crystal & space group & theory & result \\
\hline
Cu$_{2}$Ti$_{2}$O$_{5}$ & No. 15 & ML-r²SCAN with spin–orbit coupling & SOC-induced conduction-band spin splitting 0.0 meV \\
Zn$_{2}$MnF$_{6}$ & No. 87 & ML-r²SCAN+U and HSE06 & below-bandgap Fresnel reflectance 0.0394 \\